Machine-learning estimates, not calculations

ML-predicted HSE06 run on monoclinic HfO2, nearest-neighbour pair of one Al atom in place of a host Hf atom and an extra Hf atom between lattice sites finished: binding energy (positive if they attract) (Al_Hf(-1) + Hf_i(-1) → Al_Hf–Hf_i(-2)) = 0.73 eV